Approximate values from a learned model for known or invented materials (not calculations).

ML-r²SCAN run on Ca2 Pt3 Rh1 Zn18 in Cmcm, no. 63 finished: bulk modulus = 103 GPa
ML-r²SCAN run on Pd2Cu3 in I4/mmm finished: shear modulus = 53 GPa
ML-r2SCAN+rVV10 run on amorphous In58Sn26Zn12Si4 oxide (remark: a learned potential made the glass) finished: Young's modulus = 110 GPa
an ML model of a learned potential run on amorphous As43Sb13Te44 finished: density = 5.5 g/cm³
ML-r2SCAN+rVV10 run on amorphous Sb6Te69Se25 (remark: a learned potential made the glass) finished: formation energy = 0.1 eV/atom
ML-r2SCAN+U run on Co3 Cu7 F27 K3 Ni2 in P-1, no. 2 finished: formation energy = -2.2 eV per atom
ML-r2SCAN, quasi-harmonic to first order run on Ca1 O6 V2 in P21/c, no. 14 finished: mean linear thermal expansion at 300 K by r2SCAN = 12 10⁻⁶/K
ML-r2SCANh run on Au2 O4 Ra1 in I41/a, no. 88 finished: formation energy = -1.1 eV per atom